## Be5CaP4 (R3m, #160)
ML-DFT (r2SCAN) results
κ_L,min: 1.74 W/m·K

## Zn3AlH9 (Cc)
ML-DFT (r2SCAN) results
density-of-states mass of conduction electrons: 0.97 m₀

## zinc tantalum silicon oxide glass (Ta/(Zn+Ta+Si) = 0.2, Si/(Zn+Ta+Si) = 0.09)
ML-r2SCAN+rVV10 results
remark: a learned potential made the glass
average number of nearest neighbors per cation: 4.54

## CaPd2Zr (P4/mmm, #123)
ML-DFT (r2SCAN) results
spin-orbit-corrected formation energy per atom: -0.69 eV per atom

## Ba2ZnSe3 (Pnma)
ML-r2SCAN+rVV10 results
modulus of hydrostatic compression: 42 GPa

## ClN2OsY (P21/m, #11)
ML-hybrid DFT (HSE06) results
electronic contribution to the polarizability: 12.8 Å³ per formula unit

## Na2O10Si3Sr3 (C2/c, #15)
ML-DFT (r2SCAN) results
phonon contribution to the Helmholtz free energy (T = 50 K): 74.7 meV/atom

## Cs4Ga2S5 (P-1, #2)
ML-r2SCAN+rVV10 shifted to the HSE06 gap results
optical absorption coefficient for vertical transitions at a wavelength of 589 nm: 0.0 per μm